Estimates, from a fitted model

# ML-estimated energy gap [eV]; ML-estimated heat of formation [eV/atom]
cesium hafnium silver sulfide (CsHfAgS3) | 2.01 -1.38
barium tin arsenide (BaSn7As10) | 0.47 -0.25
HBr0.75N0.25O3 | 4.07 -0.30
K2ZrI4Br2 | 2.27 -1.53
Sb0.83Bi0.17OI | 1.94 -0.95
cesium indium bismuth oxide (Cs3InBi2O6) | 2.96 -1.55
Sb8Si5Ag4S24 | 1.99 -0.44
CdCr2S3.95O0.05 (#227) | 1.60 -0.91
TeFeO4 | 2.28 -1.39
Ge0.1Pb0.72Se0.9S0.28 | 0.96 -0.39
potassium zinc telluride (K2Zn2Te3) | 2.45 -0.87
europium copper molybdenum oxide (Eu4Cu3MoO12) (#6) | 1.91 -2.43
Al0.34Ga1.52Tm0.042In0.098O3 | 5.08 -2.46
lead zinc tungsten oxide (Pb1.9Zn0.1WO5) | 3.66 -1.75
HgP6I4O8 (#2) | 2.85 -1.20
Er2Mo2.8Ti0.2O12 | 3.13 -2.64
Ge0.61TePb0.39 | 0.47 -0.27
Cd0.02In0.98Te0.04As0.96 | 0.54 -0.28
Cd4TeS2O | 1.40 -0.78
LiNb3(FeO3)4 | 1.58 -2.31
O66Sc | 3.16 -0.03
Sc1.4Fe0.6Ge2O7 | 3.28 -2.53
zinc cobalt oxide (Zn0.93Co0.07O) | 3.29 -1.76
Pb0.58Ge0.42Se | 0.69 -0.42